amorphous Si73B27 oxynitride with 29% N by ML-r2SCAN with HSE06's shift (remark: a learned potential made the glass; this method failed a lab check) -> predicted Tauc bandgap Eg 5.51 eV
orthorhombic CaSbO2Cl (Cmcm, No. 63) by ML-r2SCAN+rVV10 -> hole eff. mass 2.07 m_0